Output of a DFT surrogate for known or invented materials

LiY3SiSe7 (P-1) | ML-HSE | estimated energy band gap: 2.58 eV
AtPa4O10 (P-1) | ML-HSE | estimated energy band gap: 0.76 eV
LiNBi2Ti2O6 (C2/m) | ML-HSE | estimated energy band gap: 2.72 eV
Y4Sc6Ni5 (Cm) | ML-HSE | estimated energy band gap: 0.00 eV
Cs2V2GeO4 (P-1) | ML-HSE | estimated energy band gap: 1.72 eV
K2SrV2NiO8 (P2) | ML-HSE | estimated energy band gap: 4.55 eV
C6H3N2SBr (P-1) | ML-HSE | estimated energy band gap: 3.15 eV
Ba2Mn2S5 (C2/m) | ML-evGW0 | estimated energy band gap: 0.97 eV
SeThI2 (R3m) | ML-HSE | estimated energy band gap: 3.00 eV
Mg3WC3 (Cc) | ML-HSE | estimated energy band gap: 0.72 eV
KNiTe (C2/m) | ML-HSE | estimated energy band gap: 0.49 eV
Rb4MgMo3O12 (P-1) | ML-HSE | estimated energy band gap: 5.79 eV
CsYHgSe3 (Cmcm) | ML-HSE | estimated energy band gap: 2.32 eV
Ag2MgSiSe4 (Pc) | ML-HSE | estimated energy band gap: 2.35 eV
C4H16ClN8NpO6 (C2/c) | ML-HSE | estimated energy band gap: 3.54 eV
Pb3ZrO8 (P1) | an ML model of an optimally tuned hybrid with spin-orbit coupling | estimated energy band gap: 1.69 eV
Zn3Ga10Ge3P16 (P-43n) | ML-HSE | estimated energy band gap: 2.07 eV
Ga3Bi2Sb5S20 (P-1) | ML-HSE | estimated energy band gap: 2.20 eV
LaAsTe (Pnma) | ML-HSE | estimated energy band gap: 0.41 eV
SeIBr (Fddd) | ML-HSE | estimated energy band gap: 1.63 eV
Ba5Sb2O2 (P4/mmm) | ML-HSE | estimated energy band gap: 0.90 eV
AlC3N5 (P1) | ML-DD-r2SCANH with spin-orbit coupling | estimated energy band gap: 3.70 eV
monoclinic SrNb2O6 | ML-HSE | estimated energy band gap: 4.56 eV
TaHS2 (R3m) | ML-HSE | estimated energy band gap: 2.64 eV